# Predictions of a model fitted to DFT for materials that may not exist (not calculations)

With ML-HSE06 + SOC, we obtain for InP/MgS on InP(001) (remark: this method failed a lab check) a conduction band offset of MgS with respect to InP of 0.97 eV.
Calculations on tetragonal MnFeB2 (manganese iron boride) (I4_1md, tetragonal) with ML-r²SCAN yield an ω_p of 3.54 eV.
With ML-r²SCAN, we obtain for Mn at infinite dilution in hexagonal Ag (P6_3/mmc, hexagonal) a heat of solution with respect to the pure elemental solute of 0.23 eV.
Calculations on monoclinic Cd4Ge3S12Zn2 (Cm, monoclinic) with ML-r2SCAN+rVV10 yield a shear modulus μ of 19.0 GPa.
Calculations on CaLa(O2)2F (Pnma) with ML-HSE06 yield a predicted band gap of 5.12 eV.
Calculations on the (100) surface of cubic Hf3MoOs2N (hafnium molybdenum osmium nitride) (Fd-3m, cubic) with ML-r²SCAN yield a specific surface energy of 2.95 J/m^2.
With ML-r²SCAN, we obtain for a neutral La vacancy in LaPd2B4 (Fddd) (La-rich) a defect formation energy of 4.23 eV.
With ML-r2SCAN+rVV10, we obtain for monolayer MoSe2 on NbSe2 an energy per unit area to separate the interface into unrelaxed slabs of 0.32 J/m^2.
With ML-r2SCAN with HSE06 band edges, we obtain for a vacancy on the selenium sublattice (V_Se) in triclinic Ag3Mg4P3Se12Zn2 (P-1, triclinic) (optimal growth conditions for forming the defect) (remark: further charges may be stable) a formation energy with the Fermi level at midgap of 1.75 eV.
With ML-r2SCAN+U+rVV10, we obtain for HfMnCrIn3Cl12 (R-3c) an effective mass of electrons of 6.9 m₀.
With ML-r2SCAN+rVV10, we obtain for monoclinic S2Sb2Se (C2/m, monoclinic) (remark: without LO-TO splitting) a maximum zone-center phonon frequency (no LO-TO splitting) of 320 cm-1.
Calculations on cubic Ca3ZnO4 (calcium zinc oxide) (Pm-3m, cubic) with ML-HSE06 yield an electronic dielectric constant of 3.73.
With ML-r²SCAN, we obtain for melt-quenched amorphous SiSbTeSe (atomic ratio Si:Sb:Te:Se = 23:18:8:51) (remark: a learned potential made the glass) a low-frequency dielectric constant of 11.0.
With ML-r2SCAN+rVV10, we obtain for tetragonal Cl2CsF2Sc (P4/mmm, tetragonal) an effective mass (holes) of 1.94 m₀.
With ML-r2SCAN+rVV10, we obtain for monoclinic Cu2SeTe2V (P2_1/m, monoclinic) an E_form of -0.36 eV per atom.
With ML-r²SCAN, we obtain for monoclinic As3Cd2PSi2 (C2, monoclinic) a total (electronic + ionic) dielectric constant of 13.1.
With ML-r²SCAN, we obtain for the (100) surface of tetragonal Ga4MnOs3Re4Si8 (I4mm, tetragonal) a specific surface energy of 2.18 J/m^2.
With ML-HSE06, we obtain for a hydrogen interstitial (H_i) in monoclinic KO3S2 (Cc, monoclinic) (remark: further charges may be stable) a (+1/0) thermodynamic transition level above the valence band edge of 2.45 eV.
Calculations on the (10-11) surface of hexagonal CaZn5 intermetallic (P6/mmm, hexagonal) with ML-r²SCAN yield an electron work function of 4.07 eV.
Calculations on amorphous Al52Pb36Ba12 oxide with ML-r2SCAN+rVV10 (remark: a learned potential made the glass) yield a density (d) of 5.60 g/cm³.
Calculations on the a-SiO2/a-HfO2 interface with Sc–Pr oxide interlayer (cation ratio 75:25) with ML-r²SCAN (remark: a learned potential made the glass; this method failed a lab check; the HfO2 is largely crystalline) yield a ΔVt of -0.268 V.
With ML-r²SCAN, we obtain for tetragonal KGaI4 (potassium gallium iodide) (I-4, tetragonal) an incompressibility of 8.0 GPa.
Calculations on orthorhombic Ni7O48Ru14VY3Zn7 (Cmmm, orthorhombic) (evaluated at temperature T = 300 K) with ML-r2SCAN+U yield a lattice thermal conductivity without isotope scattering of 7.4 W m-1 K-1.
Calculations on BaLuMgAg2BiTe6 (P-3m1) with ML-r2SCAN and r2SCAN+rVV10 yield an electronic dielectric constant of 11.2.
With ML-r2SCAN+rVV10, we obtain for melt-quenched amorphous Ta–Bi–O (20.9 at.% Ta, 10.8 at.% Bi and 68.4 at.% O) (remark: a learned potential made the glass) an E of 74 GPa.
Calculations on Sr2BeTiO5 (Cmc21) with ML-r²SCAN yield an effective mass of electrons of 1.85 m₀.
With ML-r2SCAN+rVV10 with HSE06 band edges, we obtain for a Fm-3m NbN(100) contact on P4_2/mnm MgF2(100) (remark: this method failed a lab check) a barrier height Φ_Bn of 1.87 eV.
Calculations on largely disordered Mo3Tc/a-ZrO2, interfacial oxygen 2 nm⁻² with ML-r²SCAN (remark: a learned potential made the glass; this method failed a lab check) yield an effective work function of 4.13 eV.
Calculations on a Pt(001)/anti-anatase-type Mo2N(100) stack with ML-r2SCAN+rVV10 (remark: this method failed a lab check) yield a work of separation of 4.22 J/m^2.
With ML-r²SCAN, we obtain for largely disordered IrSr/a-HfO2, interfacial oxygen 2 nm⁻² (remark: a learned potential made the glass) a work per unit area to separate the interface without relaxation of 3.26 J/m^2.
Calculations on a film of I4/mcm Ni2B(211) on P4/mmm K2PtCl4(001) with ML-r2SCAN+rVV10 (remark: this method failed a lab check) yield a work of separation of 0.30 J/m^2.
Calculations on P-doped Al at 550 K with ML-r²SCAN yield a Gibbs energy of GB segregation of -0.59 eV.